(0001)-oriented CeDy3 surface (P63/mmc, hexagonal) / ML-r2SCAN+rVV10 / work function 3.53 eV
Sr2Zr2CN3 (R-3m, rhombohedral) / ML-r2SCAN meta-GGA / bulk modulus 149 GPa
amorphous Nb70Si30 oxide / ML-r2SCAN meta-GGA (remark: a learned potential made the glass) / static dielectric constant 14.1
interface of ZnTe0.5Se0.5 with Al0.0625Ga0.9375As0.5Sb0.5 grown on InP(110) / ML-HSE06 + spin-orbit coupling (remark: this method failed a lab check) / hole barrier from the first layer into the second -0.83 eV
(101)-oriented Ni2C surface (Pnnm, orthorhombic) / ML-r2SCAN meta-GGA / adsorption energy of F by r2SCAN -0.64 eV
melt-quenched amorphous Ge26Se74 / ML-HSE06 hybrid DFT (remark: a learned potential made the glass) / predicted gap without tail states 2.39 eV
Sr2P3IN6 (P1) / ML-r2SCAN meta-GGA (remark: without LO-TO splitting) / highest zone-center phonon 1196 cm-1
MgIn14Sn (Amm2, orthorhombic) / ML-r2SCAN meta-GGA / predicted band gap 0.00 eV